crystal, symmetry, method, smallest intraband plasma frequency [eV]
Ba2 Ga4 Pt3 Sn1, "P-4m2, No. 115", ML-r2SCAN meta-GGA, 2.17
Al5 Cu1 Pt2, "Immm, No. 71", ML-r2SCAN meta-GGA, 5.23
Pd3Pt3Zn2, P-62m, ML-r2SCAN meta-GGA, 4.06
ordered BaSb0.5As0.5, "Cm, No. 8", ML-r2SCAN+rVV10, 0.17
S2 Te1 Zr2, "C2/c, No. 15", ML-r2SCAN meta-GGA, 1.73
CaPd2PtB, P4mm, ML-r2SCAN meta-GGA, 4.41
Ni2 Si4 Y3, "C2/m, No. 12", ML-r2SCAN meta-GGA, 2.28
Cu1 In2 U8, "C2/m, No. 12", ML-r2SCAN meta-GGA, 1.62
Y9Fe3N2, P-3m1, ML-r2SCAN meta-GGA, 1.11
As2 Ba1 Cu1 Zn1, "C2/m, No. 12", ML-r2SCAN meta-GGA, 1.26
Se3 Y1 Yb1, "Cmcm, No. 63", ML-r2SCAN+rVV10, 0.32
Ga1 Hf1 Ir1 Sc1, "P4mm, No. 99", ML-r2SCAN meta-GGA, 3.48
AgTe2, Pnnm, ML-r2SCAN+rVV10, 4.07
Ca2 Ni9 Sc1, "P4/mmm, No. 123", ML-r2SCAN meta-GGA, 2.96
La5Y5Sn6B2, P4mm, ML-r2SCAN meta-GGA, 1.16
Co2 Fe14 Ir2 Pt1 W1, "Pm, No. 6", ML-r2SCAN meta-GGA, 3.27
Ga3 Pd1 Sr1, "Cmcm, No. 63", ML-r2SCAN meta-GGA, 3.72
B2 Cu2 P4 S2 Sc1, "I4/mmm, No. 139", ML-r2SCAN+rVV10, 0.94
Ge7 Ti4 Zn1, "I-4m2, No. 119", ML-r2SCAN meta-GGA, 1.65
Ga2 Ge1 O1, "Pca2_1, No. 29", ML-r2SCAN+rVV10, 0.83
Co3 S4 Te2 Ti2, "Cm, No. 8", ML-r2SCAN meta-GGA, 0.40
TiPd6In, P4/mmm, ML-r2SCAN meta-GGA, 3.15
Au4 Sc2 Sr1, "Immm, No. 71", ML-r2SCAN meta-GGA, 2.96
Ag1 Ca8 Zn2, "C2/m, No. 12", ML-r2SCAN meta-GGA, 2.40
Ir1 Nb1 Ni1 V1, "P4mm, No. 99", ML-r2SCAN meta-GGA, 3.64
Al1 Ce1 Rh1, "Pnma, No. 62", ML-r2SCAN meta-GGA, 1.65
Mo3 Te5, "P-1, No. 2", ML-r2SCAN+rVV10, 0.62
Pd3IrSb, P21/m, ML-r2SCAN meta-GGA, 2.89
Sc2RhGe2, P63/mmc, ML-r2SCAN meta-GGA, 2.46
Cu4 Ga3 La2 Sn1, "P-4m2, No. 115", ML-r2SCAN meta-GGA, 3.91
Fe14 Ir2 Mg3 Nb4 Ni1, "Cmcm, No. 63", ML-r2SCAN meta-GGA, 1.83
Al1 Fe2 Mn8 Ti1, "P-1, No. 2", ML-r2SCAN meta-GGA, 1.26